Properties predicted by machine learning for materials that may not exist.

When Ti and In on each other's sites in InTiO (space group C2) (charge: 0) is calculated with ML-r2SCAN meta-GGA, the antisite pair formation energy (nearby sites) is 2.6 eV.

We ran ML-HSE06+SOC on the Ga0.875Al0.125Sb–InP heterointerface (substrate: AlAs0.875Sb0.125(001)) (remark: this method failed a lab check) and found that its conduction band lineup (InP measured from Al0.125Ga0.875Sb) is -0.4 eV.

We ran ML-r2SCAN+rVV10 on a (0 1 1)-oriented Pd5As3 surface (space group Imm2, #44) and found that its γ_surf is 1.0 J/m2.

When the (112) surface of Ca6Au5Sn (space group Immm) is calculated with ML-RPBE, the E_ads(O) from RPBE is -1.1 eV.

When the Zr_Y defect in YZnAsO (space group P4/nmm, #129) is calculated with ML-r2SCAN with HSE06 band edges (remark: further charges may be stable), the (+1/0) donor level above the valence band is 1.3 eV.

When amorphous Sb35Se30Te35 is calculated with ML-r2SCAN+rVV10 (remark: a learned potential made the glass), the ΔEf is -0.1 eV atom⁻¹.

When amorphous Si79Ca18Y3 oxynitride with 22% N is calculated with ML-r2SCAN+rVV10 (remark: a learned potential made the glass), the ΔEf is -2.6 eV atom⁻¹.

When Co(0001) on BeAl2O4(101) (olivine structure) is calculated with ML-r2SCAN+rVV10 with HSE06 band edges, the ΦBn is 4.6 eV.

When CaGaIrO6 (space group R3m, #160) is calculated with ML-HSE06 hybrid DFT, the predicted band-gap energy is 0.8 eV.

We ran ML-r2SCAN meta-GGA on Y3Co on amorphous HfO2 with 7 O/nm² between them (remark: a learned potential made the glass) and found that its work per unit area to separate the interface without relaxation is 3.5 J/m2.

We ran ML-r2SCAN meta-GGA on LiBiS2 (space group I41/amd, #141) and found that its predicted band-gap energy is 0.9 eV.

When an isolated Ag impurity in Fe (space group Fm-3m, #225) is calculated with ML-r2SCAN meta-GGA, the enthalpy of solution from the pure element is 1.8 eV.